Surrogate-model predictions

formula, functional, remark, work of interfacial separation [J m-2]
P21/m HfS3(001) on Fm-3m Na2S(110), ML-predicted r²SCAN+rVV10, -, 0.31
film of CoSi2(110) [Fm-3m] on Pd7Se2(100) [P2_1/c], ML-predicted r²SCAN+rVV10, -, 3.13
film of Pt(110) [Fm-3m] on VTc(110) [Pm-3m], ML-predicted r²SCAN+rVV10, -, 5.27
P42/nmc HfO2(101) on P63/mmc GaS(0001), ML-predicted r²SCAN+rVV10, -, 0.47
film of K2MgH4(001) [I4/mmm] on AlInAs2(100) [P-4m2] [zincblende (110)], ML-predicted r²SCAN+rVV10, -, 0.46
film of Cu(111) [Fm-3m] on NbGe2(0001) [P6_222], ML-predicted r²SCAN+rVV10, -, 3.25
P63/mmc Mo2GaC(10-10) on Imma Zn2SnO4(001) [spinel (100)], ML-predicted r²SCAN+rVV10, this method failed a lab check: work of separation, 1.41
Fm-3m ErSb(100) on P-6m2 WN(10-10), ML-predicted r²SCAN+rVV10, -, 1.23
film of CrN(100) [Fm-3m] on SnF4(001) [I4/mmm], ML-predicted r²SCAN+rVV10, -, 1.22
film of TiIr3(111) [Pm-3m] on Bi(0001) [R-3m], ML-predicted r²SCAN+rVV10, -, 1.64
film of HoRh(111) [Pm-3m] on Al(111) [Fm-3m], ML-predicted r²SCAN+rVV10, -, 3.58
P63/mmc Ti2AlN(0001) on R-3m Al4C3(0001), ML-predicted r²SCAN+rVV10, this method failed a lab check: work of separation, 2.46
film of ZrO2(110) [Fm-3m] on B(11-20) [R-3m], ML-predicted r²SCAN+rVV10, -, 2.66
film of NbP(001) [I4_1md] on CdSe(110) [F-43m], ML-predicted r²SCAN+rVV10, this method failed a lab check: work of separation, 2.09
I4/mmm WSi2(110) on P-3m1 Sc2C(0001), ML-predicted r²SCAN+rVV10, -, 3.56
film of TiO(201) [C2/m] on NbIr(100) [P4/mmm], ML-predicted r²SCAN+rVV10, -, 3.73
P63/mmc MnSb(10-11) on P4/mbm Nb3B2(100), ML-predicted r²SCAN+rVV10, -, 3.32
P63/mmc Nb2AlC(0001) on Pnnm CaCl2(100), ML-predicted r²SCAN+rVV10, this method failed a lab check: work of separation, 0.79
film of Cd(0001) [P6_3/mmc] on CuSe2(101) [Pnnm], ML-predicted r²SCAN+rVV10, -, 0.76
film of B(01-12) [R-3m] on AlGaN2(010) [Pmc2_1] [wurtzite (10-10)], ML-predicted r²SCAN+rVV10, -, 2.9
P-3m1 TiSe2(0001) on Fd-3m NdMg2(111), ML-predicted r²SCAN+rVV10, -, 2.09
film of RuO2(100) [P4_2/mnm] on ThN(100) [Fm-3m], ML-predicted r²SCAN+rVV10, -, 4.04
film of KI(100) [Fm-3m] on Sb2Te2Se(0001) [R-3m], ML-predicted r²SCAN+rVV10, -, 0.22
Im-3m W(110) on Fm-3m Na2Te(111), ML-predicted r²SCAN+rVV10, this method failed a lab check: work of separation, 0.63